{"formula": "MnNaRbSi4O10", "sg": "P-1, No. 2", "xc": "ML-r²SCAN+U", "splitting between the top valence band and the next same-spin band [eV]": 0.036}
{"formula": "Ca7SrGe16O40", "sg": "Cm, No. 8", "xc": "ML-DFT-r2SCAN", "max. phononic bandgap width [cm^-1]": 12}
{"formula": "CsH2N3O9", "sg": "P1, No. 1", "xc": "ML-DFT-HSE06", "predicted minimum direct band gap [eV]": 5.19}
{"formula": "Ga3Zn2TaBaSi2O14", "sg": "C2, No. 5", "xc": "ML-DFT-r2SCAN", "average phonon frequency [cm^-1]": 406}